A fitted model's guesses for real and hypothetical materials (not first-principles results):

- Ga3Ti on amorphous HfO2: ML-DFT-r2SCAN (remark: a learned potential made the glass; this method failed a lab check) gate electrode EWF 3.9 eV
- crystalline IrPt on amorphous Al2O3 with 4.5 O/nm² between them: ML-DFT-r2SCAN (remark: a learned potential made the glass; this method failed a lab check) gate electrode EWF 6.3 eV
- Nb3Pd deposited on a-Al2O3: ML-DFT-r2SCAN (remark: a learned potential made the glass; this method failed a lab check) gate electrode EWF 4.0 eV
- Ir3Pb deposited on a-Al2O3, interfacial oxygen 4.5 nm⁻²: ML-DFT-r2SCAN (remark: a learned potential made the glass; this method failed a lab check) gate electrode EWF 5.2 eV
- crystalline Ta3WC4 deposited on a-ZrO2: ML-DFT-r2SCAN (remark: a learned potential made the glass; this method failed a lab check) gate electrode EWF 3.9 eV
- Ta3Zn on amorphous SiO2: ML-DFT-r2SCAN (remark: a learned potential made the glass; this method failed a lab check) gate electrode EWF 4.0 eV
- crystalline RuCu on amorphous Al2O3: ML-DFT-r2SCAN (remark: a learned potential made the glass; this method failed a lab check) gate electrode EWF 4.7 eV
- W3Mg deposited on a-HfO2: ML-DFT-r2SCAN (remark: a learned potential made the glass; this method failed a lab check) gate electrode EWF 3.4 eV
- NiW deposited on a-SiO2: ML-DFT-r2SCAN (remark: a learned potential made the glass; this method failed a lab check) gate electrode EWF 4.3 eV
- crystalline Ni3Ir deposited on a-SiO2: ML-DFT-r2SCAN (remark: a learned potential made the glass; this method failed a lab check) gate electrode EWF 4.8 eV
- Sn on amorphous ZrO2 with 7 O/nm² between them: ML-DFT-r2SCAN (remark: a learned potential made the glass; this method failed a lab check) gate electrode EWF 4.7 eV
- crystalline V3TaN4 on amorphous HfO2: ML-DFT-r2SCAN (remark: a learned potential made the glass; this method failed a lab check) gate electrode EWF 3.8 eV